formula  space group  system  functional  surface energy [J/m²]
Cs2BaF4(101)  Pbam, no. 55  -  ML-r²SCAN+rVV10  0.35
La12Co5Al(103)  Immm, no. 71  -  ML-r²SCAN  0.77
In10Be3Ga7(100)  P4mm, no. 99  -  ML-r²SCAN  0.46
Ca6Mg23(111)  Fm-3m, no. 225  -  ML-r²SCAN  0.71
β-Ni2P2O7(110)  -  -  ML-r²SCAN  0.64
YHf2Ti2B9  Pn-3m  (221) surface  ML-r²SCAN  2.98
SrLaIn2Ga2(20-21)  P6_3/mmc, no. 194  -  ML-r²SCAN  0.83
KY(SO4)2(0001)  P-3m1, no. 164  -  ML-r²SCAN  0.27